Predictions of a model fitted to DFT for known or invented materials:

[ML-r2SCAN] Sc₃Nb₈VIr₂W₂ (P4/mmm, No. 123): cohesive energy with spin-orbit coupling = 6.18 eV/atom
[ML-r2SCAN] SrAl2Cu10Rh8 (C2/m): permittivity at 633 nm (ε2) = 22.2
[ML-r²SCAN+rVV10 shifted to the HSE06 gap] Tl₂Ti(AsO₃)₂ (R3̄m, No. 166): refractive index at 589 nm = 2.40
[ML-r²SCAN+U and HSE06] Sr₄Sc₃Mn₂W₃O₁₈ (P1̄, No. 2): birefringence = 0.094